Read every value below as a machine-learned estimate of what the stated method would give, not as a calculation or measurement. Some random noise has been added.

We consider the Na–S complex (Na_In–S_O) in bixbyite indium sesquioxide (Ia-3), for which the surrogate DFT-HSE06 binding energy (positive if they attract) (between neutral defects) is 1.9 eV.
The association energy (neutral pair from neutral constituents, energy released on pairing) obtained with surrogate DFT-HSE06 for a complex of substitutional Mg and a Cu interstitial defect (Mg_Si–Cuᵢ) in Si-I is 2.0 eV.
With surrogate DFT-r2SCAN, the relaxed work of separation (cost per unit area of detaching the film, with the impurity on the more favourable face) for the CoAl(110)/TiO₂(101) (rutile structure) interface with H at 0.28 monolayer coverage (remark: not checked against measurements) is 0.88 J/m².
The short answer is that the surrogate DFT-HSE06 binding energy (positive if they attract) (between neutral defects) for As on Ge's site next to interstitial Hf in zinc-blende SiGe (F-43m, an ordered alloy) is 0.8 eV.
With the surrogate DFT-r2SCAN functional, the dopant segregation energy (best interface site relative to the semiconductor interior, negative if the interface is preferred) for Zr at an interstitial site at the plane of contact between In (body-centred tetragonal) and Si(110) (remark: an idealized interface) works out to -2.27 eV.
For CoSi on Ge(001) with an extra Zr atom between lattice sites at the interface (remark: an idealized interface), surrogate DFT-r2SCAN gives the segregation energy per dopant atom as -3.68 eV.
The value we adopt for the surrogate DFT-HSE06 pairing energy (positive if bound) for neutral defects of the Be_Ge-W_Ge complex in zinc blende SiGe (F4̄3m, cubic, an ordered alloy) is about 0.42 eV.
For a system consisting of Ta₂C(0001) (anti-CdI2 type) coated with Nb(110), with O at a dose of 1.2e15 cm^-2 at the boundary (remark: this method has passed no lab check, and failed one on pairs that react), the surrogate r2SCAN+rVV10 relaxed work of separation (cost per unit area of detaching the film, with the impurity on the more favourable face) is 2.31 J/m².
